Properties predicted by machine learning for possibly hypothetical materials:

formula, symmetry, system, method, HSE06-D4 Ead of S [eV]
orthorhombic ordered Sr0.5Ca1.5Ge, Pmc2_1, (110)-oriented surface, an ML model of the study of adsorption in HSE06+D4 (starting from r2SCAN's structures), -2.68